Properties predicted by machine learning (not first-principles results).

According to ML-DFT (r2SCAN), Y₄Zr₃Si₃N₁₂ (space group No. 173) has a bulk elastic modulus of 170 GPa.
According to ML-DFT (r2SCAN), Zr₂SiCu₃ (space group No. 159) has a bulk elastic modulus of 144 GPa.
According to ML-r²SCAN+rVV10, K₂PbZn₂S₄ (space group No. 12) has a bulk elastic modulus of 39 GPa.
At the ML-DFT (r2SCAN) level, Li₇O₂ (space group No. 59) shows a bulk elastic modulus of 29 GPa.
According to ML-DFT (r2SCAN), Ti₃RhSc₂N (space group No. 227) has a bulk elastic modulus of 141 GPa.
According to ML-r²SCAN+U, YZr₂VO₈ (space group No. 82) has a bulk elastic modulus of 181 GPa.
At the ML-DFT (r2SCAN) level, V₂Pd₄Au₃ (space group No. 72) shows a bulk elastic modulus of 162 GPa.
At the ML-r²SCAN+rVV10 level, RbLaZn₄P₄ (space group No. 164) shows a bulk elastic modulus of 62 GPa.
According to ML-DFT (r2SCAN), Ni₂Pd₄Zn₅Si₂ (space group No. 166) has a bulk elastic modulus of 156 GPa.
At the ML-DFT (r2SCAN) level, Sc10Ga3Co12Cu15 (space group P2) shows a bulk elastic modulus of 127 GPa.
According to ML-DFT (r2SCAN), SAuPb (space group F-43m) has a bulk elastic modulus of 61 GPa.
At the ML-r²SCAN+rVV10 level, Zn12Te4Se7SO16 (space group P1) shows a bulk elastic modulus of 48 GPa.